Gd1 O3 Ta1 (Pnma), gadolinium–tantalum anti-site defect pair, charge: 0 by ML-r2SCAN+U => total energy change on exchanging the positions of two nearby atoms 3.48 eV
NbAtBr2Cl (C2/m), (10-1) surface by ML-r2SCAN+rVV10 => surface energy γ 0.16 J/m²
amorphous Hf0.5Mg0.5O0.91N0.39/4H-SiC by ML-r2SCAN with hybrid band edges (remark: a learned potential made the glass; this method failed a lab check) => CBO (Hf0.5Mg0.5O0.91N0.39 minus 4H-SiC) 0.14 eV
RuZn3 contact to diamond(111) by ML-r2SCAN => interface energy per unit area 3.47 J/m²
Ga3 Ti1 V3 W21 Zr3 (1 0 -1) (P21) by ML-r2SCAN => work function 4.13 eV
RbBr(100) grown on LaInO3(110) by ML-r2SCAN+rVV10 (remark: this method failed a lab check) => separation work 0.48 J/m²
Co1 La1 O1 P2 (C2/m) by ML-r2SCAN => K0 111 GPa
Ni2TiO4 (Fd-3m) by ML-r2SCAN, quasi-harmonic to first order => r2SCAN-calculated average linear thermal expansivity at T = 300 K 5.9 ppm/°C
Zn43Ag22Ge6As29 amorphous alloy by ML-r2SCAN+rVV10 (remark: a learned potential made the glass) => E 55 GPa
GaSe (P-6m2), Br on Se's site by ML-HSE06 (remark: further charges may be stable) => (0/−) defect level above the top of the valence band 1.37 eV
Hf in an hcp Co matrix (T = 550 K) by ML-r2SCAN => intergranular segregation free energy -0.68 eV
monolayer SnSe2 on a Cd(0001) electrode by ML-r2SCAN+rVV10 => rigid work of separation 0.67 J/m²